Estimates from a network trained on simulations for materials that may not exist:

Compound & Theory & Remark & Interfacial work of separation [J m⁻²] \\
\hline
tetragonal CdGeAs$_2$(101) deposited on B1 MgO(100) & ML-r²SCAN+rVV10 & this method failed a lab check & 0.35 \\
P63/mcm Ti5Si3(0001) on I-42d SiO2(101) & ML-r²SCAN+rVV10 & this method failed a lab check & 2.83 \\
cubic MgTe$_2$(110) deposited on orthorhombic NiFe$_2$O$_4$(011) [spinel (111)] & ML-r²SCAN+rVV10 & this method failed a lab check & 1.39 \\
P6/mmm SrPd5(10-10) on P2/c InTaO4(110) & ML-r²SCAN+rVV10 & this method failed a lab check & 1.68 \\
Fm-3m KH(100) on Pnma GeSe(001), fit 3 & ML-r²SCAN+rVV10 & this method failed a lab check & 0.41 \\
Cmc21 Al4CO4(110) on Pnma LaCrO3(100) & ML-r²SCAN+rVV10 & this method failed a lab check & 2.01 \\
face-centered cubic Au(111) deposited on cubic MgAu(110), coincidence cell 4 & ML-r²SCAN+rVV10 & this method failed a lab check & 2.27 \\
Pm-3m PrCd(100) on P3121 IrGe4(0001) & ML-r²SCAN+rVV10 & this method failed a lab check & 3.09 \\
hexagonal ScB$_2$(10-11) deposited on cubic TiC(100) & ML-r²SCAN+rVV10 & this method failed a lab check & 2.79 \\
tetragonal BaO$_2$(001) deposited on orthorhombic PtSi(101), coincidence cell 3 & ML-r²SCAN+rVV10 & this method failed a lab check & 1.78 \\
tetragonal MoO$_2$(100) deposited on cubic TiCoSb(100) & ML-r²SCAN+rVV10 & this method failed a lab check & 1.90 \\
rhombohedral KLuS$_2$(10-14) deposited on hexagonal MoSe$_2$(0001) & ML-r²SCAN+rVV10 & this method failed a lab check & 0.33 \\
P63/mmc Hf3Al3C5(0001) on P-3m1 Ge2Sb2Te5(0001) & ML-r²SCAN+rVV10 & this method failed a lab check & 1.35 \\
monoclinic Nb$_2$Se(100) deposited on B2 NdCd(110), coincidence cell 4 & ML-r²SCAN+rVV10 & this method failed a lab check & 1.87 \\
tetragonal PbF$_4$(001) deposited on hexagonal La(0001), coincidence cell 2 & ML-r²SCAN+rVV10 & this method failed a lab check & 5.86 \\
monoclinic Al$_2$O$_3$(100) deposited on tetragonal TeO$_2$(100) & ML-r²SCAN+rVV10 & this method failed a lab check & 0.46 \\
orthorhombic Y$_3$Ge$_5$(011) deposited on tetragonal CoPt(001) & ML-r²SCAN+rVV10 & this method failed a lab check & 3.51 \\
tetragonal WSi$_2$(101) deposited on cubic LuS(100) & ML-r²SCAN+rVV10 & this method failed a lab check & 2.01 \\
monoclinic ZnSiO$_3$(100) deposited on cubic GaAs(111)B & ML-r²SCAN+rVV10 & this method failed a lab check & 1.54 \\
monoclinic BiO$_2$(100) deposited on cubic La$_2$O$_3$(110) & ML-r²SCAN+rVV10 & this method failed a lab check & 1.21 \\
R3m GeTe(11-20) on Pnma NaMgF3(001) & ML-r²SCAN+rVV10 & this method failed a lab check & 0.30 \\
orthorhombic NiSi(111) deposited on cubic RuSe$_2$(100) & ML-r²SCAN+rVV10 & this method failed a lab check & 2.03 \\
body-centered cubic Na(100) deposited on orthorhombic SrHfO$_3$(001) & ML-r²SCAN+rVV10 & this method failed a lab check & 0.61 \\
tetragonal Sn(101) deposited on hexagonal MnBi(10-11) & ML-r²SCAN+rVV10 & this method failed a lab check & 1.41 \\